# Output of a DFT surrogate for real and hypothetical materials (not first-principles results)

| Formula | Theory | Remark | Ideal work of separation (W_sep) [J/m²] |
|---|---|---|---|
| Mg(0001) on C-ended W2C(110) (ζ-Fe2N structure) | ML-r2SCAN+rVV10 | this method failed a lab check | 2.32 |